Estimates, from a fitted model

Each compound, then its ML-estimated transverse sound velocity [km/s]
ordered Cs2.25Na0.75GaAs2, 1.55
K4SnSe4, 1.50
Ti2AlC0.64N0.36, 5.4
TiCoGe, 3.33
Rb4In2SnCd11As12, 1.79
CaSr2As2, 2.40
Rb2B29, 7.3
LiYb0.03In0.97Te2, 1.47
Ho3MnInTe7, 1.78
Mg2Ti0.158Si0.632Sn0.2Sb0.01, 4.06
RbEu(HfSb)4, 1.84
Y2VAl, 2.77
Ba0.98Sr0.02SeO4, 2.15
Yb0.06V0.94Si2, 5.3
TiC0.873N0.097, 6.3
C0.9S0.1, 5.1
KAgI2, 1.21
CrGeSe3, 1.95
KGdSe2, 2.13
Ca2MgAsSb (Cmc21, #36), 2.76
Mn2NbAl4, 4.12
Fe2GeS4, 2.82
MgCr2N, 4.18
Co3GeC2 (P63/mmc, #194), 3.56